Learned estimates of DFT results for known or invented materials (not simulated directly):

With ML-RPBE, we obtain for OMnB₄ (101̄2) in P6/mmm a DFT-RPBE adsorption energy E_ads of N of -0.5 eV.
Calculations on BRh₃ (112) in I4/mmm with an ML model of the study of adsorption in HSE06+D4 (starting from r2SCAN's structures) yield an adsorption energy ΔE_O calculated with HSE06+D4 of -0.2 eV.
Calculations on the (10-14) surface of NbScC2 in R-3m with ML-RPBE yield a RPBE-calculated adsorption energy E_ads for OH of -0.2 eV.
With ML-RPBE, we obtain for Sc₂Ge₃ (101) in Cmmm a DFT-RPBE adsorption energy E_ads of H of 0.0 eV.
Calculations on the (100) surface of Mg2Pt2Zn3 in C2/m with ML-RPBE yield a DFT-RPBE adsorption energy E_ads of H of 0.0 eV.
Calculations on the (100) surface of In2HfSe3 in P21/m with ML-BEEF-vdW, on RPBE's structures yield a BEEF-vdW adsorption energy of CO of -0.1 eV.
Calculations on the (11-20) surface of InSnSiN3 in P3m1 with ML-RPBE yield a DFT-RPBE adsorption energy E_ads of H of -0.7 eV.
Calculations on Y₉Mg₅Ni₄ (301) in P4/mmm with an ML model of the study of adsorption in HSE06+D4 (starting from r2SCAN's structures) yield an adsorption energy ΔE_H calculated with HSE06+D4 of -1.2 eV.
With ML-DFT-r2SCAN, we obtain for Mg₆ZrSc₂SnAu₂ (101) in P1̄ a r2SCAN E_ad(HCOO) of -3.7 eV.
Calculations on Hf₂Ni₃Au (110) in P4mm with an ML model of the study of adsorption in HSE06+D4 (starting from r2SCAN's structures) yield an adsorption energy ΔE_N calculated with HSE06+D4 of -1.2 eV.
Calculations on CoPt₇ (001) in Pmma with ML-RPBE yield a DFT-RPBE adsorption energy E_ads of N of 0.6 eV.
With ML-DFT-r2SCAN, we obtain for LuNbC₂ (0001) in R3̄m a nitrogen adsorption energy calculated with the r²SCAN functional of -1.3 eV.
Calculations on MgIn₂GeN₄ (010) in Pc with ML-DFT-r2SCAN yield a r2SCAN E_ad(OH) of 0.1 eV.
With ML-RPBE, we obtain for Ca₃ZnO (101) in Imma a RPBE-calculated adsorption energy E_ads for OH of -2.2 eV.
Calculations on NbSc₃N₂ (102) in Amm2 with ML-RPBE yield a DFT-RPBE adsorption energy E_ads of N of -2.6 eV.
With ML-DFT-r2SCAN, we obtain for TaCo₂B (110) in Pnma a hydrogen adsorption energy calculated with the r²SCAN functional of -1.0 eV.
With ML-RPBE, we obtain for the (0001) surface of Nb2InC in P63/mmc a DFT-RPBE adsorption energy E_ads of H of -1.0 eV.
Calculations on N₆Au₃Al₂Ag₄ (001) in I4/mmm with ML-RPBE yield a DFT-RPBE adsorption energy E_ads of O of 2.5 eV.
Calculations on Ba₂SrZn (111) in P4mm with an ML model of the study of adsorption in HSE06 (starting from r2SCAN's structures) yield an E_ads of CO (HSE06) of -1.1 eV.
Calculations on RbLuCuS₃ (112) in Cmcm with ML-DFT-r2SCAN yield a nitrogen adsorption energy calculated with the r²SCAN functional of 1.5 eV.
Calculations on the (100) surface of ScMn3P2 in C2/m with ML-RPBE yield a RPBE-calculated adsorption energy E_ads for CH₃ of 0.2 eV.
With ML-RPBE, we obtain for Tm₃N₂ (0001) in P3̄m1 a DFT-RPBE adsorption energy E_ads of S of -3.5 eV.
With ML-DFT-r2SCAN, we obtain for Pt₅InP (110) in P4/mmm a r2SCAN E_ad(OOH) of 3.3 eV.
With ML-RPBE, we obtain for the (101) surface of CuSr2Ge3 in Pnnm a DFT-RPBE adsorption energy E_ads of H of -0.3 eV.